None of the values below was calculated or measured; each is a machine-learned estimate of what the named method would yield. Some random noise has been added.

The trap binding energy (last interstitial only, all species neutral, positive if trapped) obtained with ML-predicted HSE06 for Ge (Fd-3m) containing the Na_i defect attached to the dopant-decorated vacancy Sn3V is about 0.86 eV.
In the case of an interface holding an amount of O equivalent to 0.17 ML between Ag(111) and W2C(101) (ζ-Fe2N structure) (remark: this method has passed no lab check, and failed one on pairs that react), the relaxed work of separation (impurity left on the energetically preferred surface) from ML-predicted r2SCAN+rVV10 is about 1.4 J/m2.
The ML-predicted r2SCAN value of the dopant segregation energy (positive if the dopant prefers the semiconductor interior to every interface site) for the Mg_Si substitutional defect placed at the NiGe (MnP type)-on-Si(111) interface (remark: an idealized interface) is -2.6 eV.
Next is an extra C atom between lattice sites at the interface of Ta2Ni on Si(111) (remark: an idealized interface), where ML-predicted r2SCAN puts the dopant segregation energy (best interface site relative to the semiconductor interior, negative if the interface is preferred) at -1.84 eV.
Using ML-predicted r2SCAN, we find that the impurity-modified work of separation for a layer of Bi(0001) on a substrate of A-type sesquioxide-type La2O3(0001) with 1.2e15 Cr atoms per square centimetre sandwiched between them (remark: not checked against measurements) is 1.0 J/m².
Result for the Si_O substitutional defect and substitutional F on the O site in adjacent positions in the wurtzite BeO lattice, ML-predicted HSE06 level, binding energy (energy released when two neutral defects form a neutral pair): 3.6 eV.
At the ML-predicted HSE06 level, the neutral-pair binding energy (positive when the pair is more stable than its separate neutral parts) for a single Al interstitial as a nearest neighbour of substitutional Br on the O site in α-quartz SiO2 is -0.3 eV.
The pair binding energy (neutral charge states, negative if unbound) for a defect pair in Si (Fd-3m) with Pt at an interstitial site next to one Ga atom in place of a host Si atom, according to ML-predicted HSE06, is 1.4 eV.
For one Si atom in place of a host As atom next to a single Cl atom replacing As in zinc-blende AlAs, the neutral-state binding energy expected from ML-predicted HSE06 is about 2.0 eV.
With the ML-predicted r2SCAN functional, the energy of segregation (dopant at the optimal interface site minus dopant in the semiconductor) for an interstitial W atom at the SiGe(110) face beneath a layer of Ni2Si (Co2Si type) (remark: an idealized interface) works out to -2.7 eV.
When Cu(111) deposited over 6.4e14 Ti atoms per square centimetre on HfSiO4(100) (zircon structure) (remark: this method failed a lab check: a work of adhesion's change between two substrates) is treated with ML-predicted r2SCAN+rVV10, the relaxed film-substrate work of separation is 1.5 J/m2.
In ML-predicted r2SCAN, the interfacial segregation energy (energy at the preferred interface site, taking the semiconductor interior as zero) associated with Mg occupying one Si site at the junction of LaOs2 and Si(111) (remark: an idealized interface) is about -2.9 eV.
Turning to interstitial W adjacent to interstitial Cr in silicon (remark: all defects neutral), the ML-predicted HSE06 pair binding energy amounts to 0.9 eV.
For a system consisting of Sn occupying one Si site at the interface of Si(110) with an overlayer of VSi2 (remark: an idealized interface), the ML-predicted r2SCAN best-site segregation energy is -0.6 eV.
According to ML-predicted r2SCAN, the interface segregation energy (lowest-energy interface site minus semiconductor bulk site) for interstitial Ta sitting between the Y film and the Ge(111) surface (remark: an idealized interface) equals -1.75 eV.
The predicted binding energy (cost of moving the two defects far apart, all species neutral) for a complex of one Si atom in place of a host N atom and P substituting for B at nearest-neighbour separation in bulk hexagonal BN, using ML-predicted HSE06, is 4.9 eV.
